Neural-network predictions for possibly hypothetical materials (not calculations)

When Ag2MgPaS4 [I-4m2] is calculated with ML-HSE06, the estimated electronic band gap is 0.57 eV.

When CaMgHfO4 [Pmna] is calculated with ML-DD-RSH-CAM, the estimated electronic band gap is 7.41 eV.